# Neural-network predictions for possibly hypothetical materials (not calculations)

- TiCr2Fe3Se5 (R-3m, #166): ML-r2SCAN+rVV10 net magnetization 0.002 μ_B/atom
- Ra7Ca2Si12O15(CN2)6N8 (P1, #1): ML-PBE0 net magnetization 0.000 μ_B/atom